Surrogate-model predictions

* hexagonal La2O3 (space group P-3m1), Si on the O sublattice and Sr substituting for La on neighbouring sites: surrogate HSE06 (remark: shallow levels aren't counted) transition level above valence band (-2/-3) 3.96 eV
* β-Si3N4, Be replacing a Si atom paired with an In atom occupying a Si site: ML-predicted HSE06 (remark: shallow levels aren't counted) location of ε(-2/-3) above the valence band edge 2.44 eV
* h-BN (space group P63/mmc), Sb_B substitution beside Cu in place of one B atom: estimated HSE06 (remark: shallow levels aren't counted) thermodynamic -1/-2 level above the valence band 4.18 eV
* 2H-AlN, Li_Al-Be_i complex: ML-estimated HSE06 (remark: shallow levels aren't counted) +1/0 level relative to the VBM 0.72 eV
* rhombohedral LaAlO3 (space group R-3c), substitutional Na on the Al sublattice next to Zn in place of one Al atom: surrogate HSE06 (remark: shallow levels aren't counted) thermodynamic -1/-2 level above the valence band 1.21 eV
* bixbyite In2O3, single Be atom replacing In and Ge at a site normally held by In on neighbouring sites: ML-estimated HSE06 (remark: shallow levels aren't counted) E(+1/0) − E_VBM 0.96 eV
* monoclinic ZrO2, nearest-neighbour configuration of the C_O substitutional defect and W substituting for Zr: ML-predicted HSE06 (remark: shallow levels aren't counted) transition level above valence band (+4/0) 2.38 eV
* HfO2 (space group Pca21), Ca on Hf's site next to Ca on Hf's site: estimated HSE06 (remark: shallow levels aren't counted) transition level above valence band (-2/-4) 1.77 eV
* monoclinic Ga2O3, nearest-neighbor pair of interstitial chromium and beryllium substituting for gallium: ML-estimated HSE06 (remark: shallow levels aren't counted) +1/0 thermodynamic level (from VBM) 3.45 eV
* wurtzite BeO, 1NN complex of the In-on-Be substitution with a single O interstitial: ML-predicted HSE06 (remark: shallow levels aren't counted) transition level for -1/-3 relative to the VBM 8.25 eV
* 3C-SiC, In_Si-Mg_Si complex: ML-estimated HSE06 (remark: shallow levels aren't counted) (-1/-2) level measured from the valence band maximum 1.04 eV
* HfZrO4 (space group Pc), complex of Ge at a site normally held by Hf and substitutional O on the Hf site at nearest-neighbour separation, an ordered alloy: estimated HSE06 (remark: shallow levels aren't counted) (+2/+1) level measured from the valence band maximum 1.24 eV
* tetragonal rutile SnO2, Al-on-Sn substitution with B occupying one Sn site as its nearest neighbour: ML-predicted HSE06 (remark: shallow levels aren't counted) transition level above valence band (+1/0) 0.56 eV
* zinc-blende GaP (space group F-43m), Ta_Ga-H_i pair: ML-HSE06 (remark: shallow levels aren't counted) ε(+3/+1) above the valence band maximum 0.2 eV
* θ-Al2O3 (space group C2/m), F substituting for O paired with interstitial Li: ML-HSE06 (remark: shallow levels aren't counted) energy of the +2/0 transition above the valence band top 5.08 eV
* cubic Y2O3 (space group Ia-3), first-neighbour pair formed by an interstitial H atom and As on the O sublattice: surrogate HSE06 (remark: shallow levels aren't counted) ε(0/-2) referenced to the valence band edge 4.14 eV